Values estimated by a neural network for real and hypothetical materials (not first-principles results)

ML-r2SCAN+rVV10 gives CaInAlBi in P21/c an estimated E_gap of 0.00 eV. ML-r2SCAN+rVV10 predicts that HfVGa5Se12 in I4/mmm has an estimated E_gap of 0.07 eV. ML-r2SCAN gives BaRh2P2 in Pm an estimated E_gap of 0.00 eV. ML-r2SCAN predicts that SrPt3O6 in C2/m has an estimated E_gap of 0.87 eV. ML-r2SCAN gives Cs2RbSnF10 in P-1 an estimated E_gap of 2.01 eV. ML-r2SCAN predicts that La2Ir2In3 in C2/m has an estimated E_gap of 0.00 eV. ML-r2SCAN predicts that Ca3IrO6 in P21/c has an estimated E_gap of 0.74 eV. ML-r2SCAN gives ordered K0.5Li0.5Ge in I-42d an estimated E_gap of 1.23 eV. ML-r2SCAN+rVV10 predicts that C20H18I2N2O6Pd in P-1 has an estimated E_gap of 2.08 eV. ML-r2SCAN+U predicts that CeCu2O5 in P-1 has an estimated E_gap of 0.51 eV. ML-r2SCAN+rVV10 predicts that Ga2GeTe5 in C2 has an estimated E_gap of 0.51 eV. ML-r2SCAN+rVV10 gives YbPu2ZrS6 in C2/m an estimated E_gap of 0.00 eV. ML-r2SCAN gives Ca2Zr6IrO6 in Cmce an estimated E_gap of 0.00 eV. ML-r2SCAN predicts that Sc6SiTe2Se3 in C2/m has an estimated E_gap of 0.00 eV. ML-vdW-DF3-opt2 gives La3Pa3AlTe13 in C2/m an estimated E_gap of 0.00 eV. ML-r2SCAN+rVV10 predicts that ScTlPoTe in P-4m2 has an estimated E_gap of 0.36 eV. ML-r2SCAN predicts that La3Mn2Zn2N3 in I4/mmm has an estimated E_gap of 0.00 eV. ML-r2SCAN gives Zr2VMn3 in R-3m an estimated E_gap of 0.00 eV. ML-r2SCAN+U predicts that Ho8Cr7SbO32 in I222 (remark: 4f levels left out) has an estimated E_gap of 0.37 eV. ML-r2SCAN predicts that RbFe4Te4 in Pmmm has an estimated E_gap of 0.28 eV. ML-r2SCAN predicts that Nb2SiO in P4/mmm has an estimated E_gap of 0.00 eV. ML-r2SCAN predicts that K2Ca2Ac3In11B4Pt12 in P6/mmm has an estimated E_gap of 0.00 eV. ML-r2SCAN predicts that SrY4S5 in R-3m has an estimated E_gap of 0.00 eV. ML-r2SCAN+rVV10 gives Y2MnO7 in Cmcm an estimated E_gap of 0.09 eV.